{"formula": "AlPaCl8", "sg": "No. 82", "case": "temperature: 300", "xc": "ML-r2SCAN", "mean lattice thermal conductivity with one isotope of each element at 300 K by the Boltzmann equation in r2SCAN [W/(m K)]": 0.42}
{"formula": "CdZnSbAs", "sg": "No. 29", "xc": "ML-r2SCAN", "mean lattice thermal conductivity with one isotope of each element at 300 K by the Boltzmann equation in r2SCAN [W/(m K)]": 1.17}
{"formula": "BeSiO3", "sg": "No. 9", "case": "temperature: 300", "xc": "ML-r2SCAN", "mean lattice thermal conductivity with one isotope of each element at 300 K by the Boltzmann equation in r2SCAN [W/(m K)]": 29.8}
{"formula": "Rb2Zn3In2Sb2As6", "sg": "No. 62", "xc": "ML-r2SCAN", "mean lattice thermal conductivity with one isotope of each element at 300 K by the Boltzmann equation in r2SCAN [W/(m K)]": 1.33}
{"formula": "Zn3CaTe2Se2", "sg": "No. 35", "xc": "ML-r²SCAN+rVV10", "mean lattice thermal conductivity with one isotope of each element at 300 K by the Boltzmann equation in r2SCAN [W/(m K)]": 2.74}
{"formula": "Ca8MgBe3W4O24", "sg": "P21/c", "case": "at 300 K", "xc": "ML-r²SCAN+U", "isotopically pure lattice thermal conductivity [W/(m K)]": 3.4}
{"formula": "Mg3In2HgS7", "sg": "No. 15", "case": "at 300 K", "xc": "ML-r²SCAN+rVV10", "isotopically pure lattice thermal conductivity [W/(m K)]": 1.86}
{"formula": "Mn6Cr2Co11Cu3Si3S28", "sg": "No. 9", "case": "at 300 K", "xc": "ML-r²SCAN+rVV10", "isotopically pure lattice thermal conductivity [W/(m K)]": 3.7}
{"formula": "C10H22N4O8", "sg": "No. 1", "case": "at 300 K", "xc": "ML-r2SCAN", "isotopically pure lattice thermal conductivity [W/(m K)]": 1.79}
{"formula": "CuCoSiS4", "sg": "Imma", "case": "at 300 K", "xc": "ML-r²SCAN+rVV10", "isotopically pure lattice thermal conductivity [W/(m K)]": 17.7}
{"formula": "Sr6Si2NF", "sg": "No. 15", "xc": "ML-r2SCAN", "mean lattice thermal conductivity with one isotope of each element at 300 K by the Boltzmann equation in r2SCAN [W/(m K)]": 1.29}
{"formula": "PdSiSe3", "sg": "No. 12", "xc": "ML-r²SCAN+rVV10", "mean lattice thermal conductivity with one isotope of each element at 300 K by the Boltzmann equation in r2SCAN [W/(m K)]": 10.0}
{"formula": "La3YO6", "sg": "No. 36", "case": "at 300 K", "xc": "ML-r2SCAN", "isotopically pure lattice thermal conductivity [W/(m K)]": 3.11}
{"formula": "Cs2SrCeO4", "sg": "P2/m", "case": "at 300 K", "xc": "ML-r2SCAN", "isotopically pure lattice thermal conductivity [W/(m K)]": 2.64}
{"formula": "PtSnS", "sg": "No. 160", "case": "temperature: 300", "xc": "ML-r²SCAN+D4", "mean lattice thermal conductivity with one isotope of each element at 300 K by the Boltzmann equation in r2SCAN [W/(m K)]": 14.1}
{"formula": "PbPuV2O8", "sg": "C2/m", "case": "at 300 K", "xc": "ML-r2SCAN", "isotopically pure lattice thermal conductivity [W/(m K)]": 1.67}
{"formula": "lanthanum oxysulfide (La2O2S)", "sg": "No. 164", "case": "at 300 K", "xc": "ML-r2SCAN", "isotopically pure lattice thermal conductivity [W/(m K)]": 10.7}
{"formula": "CaZnSbF", "sg": "No. 129", "xc": "ML-r2SCAN", "mean lattice thermal conductivity with one isotope of each element at 300 K by the Boltzmann equation in r2SCAN [W/(m K)]": 1.87}
{"formula": "HgCa3O4", "sg": "Pmn21", "case": "at 300 K", "xc": "ML-r2SCAN", "isotopically pure lattice thermal conductivity [W/(m K)]": 5.6}
{"formula": "NaZn2(BO3)Cl2", "sg": "No. 155", "case": "at 300 K", "xc": "ML-r2SCAN", "isotopically pure lattice thermal conductivity [W/(m K)]": 1.46}
{"formula": "KZn7Pd7NbF48", "sg": "No. 1", "case": "at 300 K", "xc": "ML-r2SCAN", "isotopically pure lattice thermal conductivity [W/(m K)]": 1.42}
{"formula": "Ca2Al5AsO11", "sg": "No. 2", "case": "at 300 K", "xc": "ML-r2SCAN", "isotopically pure lattice thermal conductivity [W/(m K)]": 6.6}
{"formula": "Sr3Al3N5", "sg": "No. 15", "xc": "ML-r2SCAN", "mean lattice thermal conductivity with one isotope of each element at 300 K by the Boltzmann equation in r2SCAN [W/(m K)]": 4.0}
{"formula": "Rb8Na4InGa3As8", "sg": "No. 2", "case": "temperature: 300", "xc": "ML-r2SCAN", "mean lattice thermal conductivity with one isotope of each element at 300 K by the Boltzmann equation in r2SCAN [W/(m K)]": 0.46}
{"formula": "HfPt2O6", "sg": "No. 136", "case": "temperature: 300", "xc": "ML-r2SCAN", "mean lattice thermal conductivity with one isotope of each element at 300 K by the Boltzmann equation in r2SCAN [W/(m K)]": 26.7}
{"formula": "BeAlO2(OH)", "sg": "No. 11", "xc": "ML-r²SCAN+rVV10", "mean lattice thermal conductivity with one isotope of each element at 300 K by the Boltzmann equation in r2SCAN [W/(m K)]": 33}
{"formula": "vanadium(IV) carbonate (V(CO3)2)", "sg": "No. 14", "case": "at 300 K", "xc": "ML-r2SCAN", "isotopically pure lattice thermal conductivity [W/(m K)]": 3.4}
{"formula": "CaLaCrHfO6", "sg": "No. 173", "case": "at 300 K", "xc": "ML-r²SCAN+U", "isotopically pure lattice thermal conductivity [W/(m K)]": 3.4}
{"formula": "GaCrS3", "sg": "No. 159", "xc": "ML-r2SCAN", "mean lattice thermal conductivity with one isotope of each element at 300 K by the Boltzmann equation in r2SCAN [W/(m K)]": 25.1}
{"formula": "KBiP2O6", "sg": "No. 4", "case": "at 300 K", "xc": "ML-r2SCAN", "isotopically pure lattice thermal conductivity [W/(m K)]": 0.86}
{"formula": "SrZnNiF6", "sg": "No. 102", "case": "at 300 K", "xc": "ML-r²SCAN+U", "isotopically pure lattice thermal conductivity [W/(m K)]": 2.18}
{"formula": "BaSn(AsO4)2", "sg": "P-3", "xc": "ML-r2SCAN", "mean lattice thermal conductivity with one isotope of each element at 300 K by the Boltzmann equation in r2SCAN [W/(m K)]": 1.65}